Machine-learning estimates for materials that may not exist.

Calculations on a (112) slab of Pd3Zn [I4/mmm, no. 139] with ML-RPBE yield a RPBE adsorption energy of OH of 0.64 eV.
Calculations on the (001) surface of CaGa2Se4 [C2/m] with an ML model of the study of adsorption in HSE06 (starting from r2SCAN's structures) yield a CO adsorption energy (HSE06) of -0.13 eV.
With ML-BEEF-vdW, on RPBE's structures, we obtain for a (110) slab of InPd3Ga2 [P212121, no. 19] an energy of adsorption Ead of hydrogen at the BEEF-vdW level of 0.00 eV.
With ML-RPBE, we obtain for a (31-1) slab of In2SiF6 [C2/m, no. 12] a Cl adsorption energy (RPBE) of 0.21 eV.
Calculations on the (20-21) surface of GePd6Sn4 [P-6m2] with an ML model of the study of adsorption in HSE06+D4 (starting from r2SCAN's structures) yield a H* adsorption energy ΔE_ads (hybrid DFT, HSE06+D4) of -0.38 eV.
Calculations on a (010) slab of Fe3Ni3Si2 [Pmn21, no. 31] with ML-RPBE yield a RPBE adsorption energy of OH of -0.28 eV.
Calculations on the (001) surface of BaSr2Yb3Ga4Ni3 [Pmmm] with ML-RPBE yield a H adsorption energy (RPBE) of -0.39 eV.
Calculations on the (10-10) surface of CoPt2GaSb2 [P63/mmc] with ML-RPBE yield a RPBE adsorption energy of OOH of 3.59 eV.
With ML-r2SCAN meta-GGA, we obtain for a (20-21) slab of BaCo5 [P6/mmm, no. 191] a DFT-r2SCAN NH3 adsorption energy of -0.71 eV.
With ML-RPBE, we obtain for a (001) slab of PdC3O3S [P-1, no. 2] a H adsorption energy (RPBE) of 0.47 eV.
With ML-RPBE, we obtain for the (0001) surface of Y3Cd2Ga4Si2 [P-3m1] a RPBE adsorption energy of COOH of -0.11 eV.
Calculations on a (010) slab of ScWAs3 [Pnma, no. 62] with ML-RPBE yield a H adsorption energy (RPBE) of -0.21 eV.
With an ML model of the study of adsorption in HSE06+D4 (starting from r2SCAN's structures), we obtain for a (103) slab of CuPd6PtS8 [P-4, no. 81] an E_ads of CO (HSE06+D4) of -1.66 eV.
With ML-r2SCAN meta-GGA, we obtain for a (001) slab of MgAg5Zn4 [P4/mmm, no. 123] an O adsorption energy (r2SCAN) of -0.36 eV.
With an ML model of the study of adsorption in HSE06+D4 (starting from r2SCAN's structures), we obtain for a (001) slab of Ga5IrSi3O15 [P-1, no. 2] a H* adsorption energy ΔE_ads (hybrid DFT, HSE06+D4) of -0.63 eV.
With ML-r2SCAN meta-GGA, we obtain for the (101) surface of Ge3As6Se2S10 [Pm] a Cl adsorption energy (r2SCAN) of -0.15 eV.
Calculations on a (210) slab of SrPtAu [Pnma, no. 62] with ML-RPBE yield a H adsorption energy (RPBE) of -0.34 eV.
With ML-RPBE, we obtain for a (111) slab of pyrochlore calcium pyroantimonate a H adsorption energy (RPBE) of -1.59 eV.
With an ML model of the study of adsorption in HSE06+D4 (starting from r2SCAN+rVV10's structures), we obtain for a (001) slab of Li11Ti24N36 [Pmmm, no. 47] a C* adsorption energy ΔE_ads (hybrid DFT, HSE06+D4) of 2.97 eV.
Calculations on a (0001) slab of YbPt3 [P63/mmc, no. 194] with ML-RPBE yield a H adsorption energy (RPBE) of -0.53 eV.
Calculations on a (0001) slab of Y4ScCr2Sn9Ir2 [P63/mmc, no. 194] with ML-RPBE yield a H adsorption energy (RPBE) of -0.44 eV.
Calculations on a (111) slab of ZrZn2Bi [P4/mmm, no. 123] with ML-r2SCAN meta-GGA yield a F adsorption energy (r2SCAN) of -1.61 eV.
With an ML model of the study of adsorption in HSE06 (starting from r2SCAN's structures), we obtain for a (121) slab of Pd4P [I4/m, no. 87] a CO adsorption energy (HSE06) of -1.62 eV.
With ML-r2SCAN meta-GGA, we obtain for a (100) slab of ZnTl3Bi [P42/mnm, no. 136] a DFT-r2SCAN OOH adsorption energy of 3.53 eV.